* TlRh2O4 in Fd-3m, interstitial H (H_i): ML-r2SCAN with HSE06 band edges (remark: further charges may be stable) transition level above valence band (+1/0) 1.10 eV
* (101)-oriented BaCaGe surface in P4/nmm: ML-r2SCAN surface energy 0.57 J/m²
* cubic pyrochlore Ca2Nb2O7 (110)/cubic Ge (110) interface: ML-r2SCAN+rVV10 (remark: this method failed a lab check) work of separation 0.74 J/m²
* amorphous Ge45Sr20Te25Se10: ML-r2SCAN+rVV10 (remark: a learned potential made the glass) Young's modulus 36.3 GPa
* melt-quenched amorphous Ga13Ge13Sb25Se49: ML-r2SCAN+D3 (remark: a learned potential made the glass) formation energy -0.24 eV/atom
* PuRu3C in P2/m: ML-PBEsol phonon-limited resistivity at 300 K 41.7 μΩ cm
* melt-quenched amorphous As18Sb16Te42Se24: ML-r2SCAN+D3 (remark: a learned potential made the glass) estimated gap without tail states 1.09 eV
* HfFeNi6 in Immm: ML-r2SCAN plasma frequency 3.49 eV
* ML MoS2 channel with an amorphous TixZr1−xO2 (x = 0.6) dielectric: ML-r2SCAN with hybrid band edges (remark: a learned potential made the glass; this method failed a lab check) electron barrier 0.85 eV
* (11-3)-oriented Co3IrPd4 surface in P1: ML-BEEF-vdW, on RPBE's structures adsorption energy of COOH by BEEF-vdW -0.89 eV
* BaSrCa2Hf4O12 in I4mm, at 300 K: ML-r2SCAN isotopically pure lattice thermal conductivity 2.24 W/(m K)
* TmCuTe2 in P3m1, Te hopping between interstitial positions, path: the easiest: ML-HSE06 on a learned potential's paths migration barrier 0.32 eV
* Cs4In3LuSe8 in Cc: ML-r2SCAN+rVV10 estimated band gap 2.39 eV
* P-3m1 TiTe2(0001) on F-43m SiGe(110): ML-r2SCAN+rVV10 with HSE06 band edges (remark: this method failed a lab check) electron barrier 0.69 eV
* SrLi3Ca2As3 in Pmn21: ML-r2SCAN+rVV10 (remark: without LO-TO splitting) highest zone-center phonon 387 cm⁻¹
* melt-quenched amorphous As25Te62S13: ML-r2SCAN+D3 (remark: a learned potential made the glass) formation energy 0.09 eV/atom